Note: every value here is a machine-learned estimate of the named method's result; none was calculated or measured. Some random noise has been added.

For a system consisting of the nearest-neighbour configuration of a single Bi atom replacing C and substitutional Zn on the Si site in 4H-SiC, the ML-estimated HSE06 defect-pair binding energy (all species neutral, positive for attraction) is 3.6 eV.
Our ML-estimated HSE06 estimate of the defect-pair binding energy (all species neutral, positive for attraction) for the N_i defect with substitutional Si on the N site as its nearest neighbour in BN (F-43m) is 3.8 eV.
For a system consisting of a vacancy left by a missing O atom in the first coordination shell of F occupying one O site in hafnon, HfSiO4, the ML-estimated HSE06 binding energy (separated minus paired, all defects neutral) is 1.0 eV.
The entry for an added Au atom on top of the layer and one Mn atom adsorbed on the sheet on neighbouring sites in monolayer WSe2 records the ML-estimated HSE06 binding energy (separated minus paired, all defects neutral) as 2.3 eV.
The entry for the nearest-neighbour pair of the Sb-on-O substitution and the P-on-O substitution in Y2O3 (remark: all defects neutral) records the ML-estimated HSE06 defect-pair binding energy as 1.5 eV.
The ML-estimated HSE06 result for the neutral-pair binding energy of the Ta_Ga substitutional defect immediately neighbouring an interstitial Cu atom in GaAs is about 0.57 eV.
Note that the ML-estimated HSE06 pairwise binding energy for the N_i defect and the P_O substitutional defect in adjacent positions in the hafnon, HfSiO4 lattice (remark: all defects neutral) is about 4.14 eV.
The ML-estimated HSE06 number for the binding energy (separated minus paired, all defects neutral) of a pair of adjacent defects in monolayer MoSe2 comprising substitutional P on the Se site and one Co atom adsorbed on the sheet is about 2.28 eV.
